{"formula": "Si2ZrO6 (010)", "sg": "Pbcn", "xc": "ML-r2SCAN+rVV10", "ionization potential [eV]": 8.0}
{"formula": "La6MoO12 (001)", "sg": "P1", "xc": "ML-r2SCAN meta-GGA", "ionization potential [eV]": 5.2}
{"formula": "CeSiTe3 (11-22)", "sg": "P-31m", "xc": "ML-r2SCAN+rVV10", "ionization potential [eV]": 5.1}
{"formula": "Na2Zr2O5", "sg": "C2/m", "case": "(100) surface", "xc": "ML-r2SCAN meta-GGA", "ionization potential [eV]": 5.1}
{"formula": "Bi2CdS4 (100)", "sg": "Pnma", "xc": "ML-r2SCAN meta-GGA", "ionization potential [eV]": 5.8}
{"formula": "Mg2Al2TiO7", "sg": "P-421m", "case": "(101) surface", "xc": "ML-r2SCAN meta-GGA", "ionization potential [eV]": 6.6}
{"formula": "Sr2AuO2Cl (01-18)", "sg": "R-3m", "xc": "ML-r2SCAN+rVV10", "ionization potential [eV]": 4.5}
{"formula": "Au2Pt2O7 (100)", "sg": "Fd-3m", "xc": "ML-r2SCAN meta-GGA", "ionization potential [eV]": 6.1}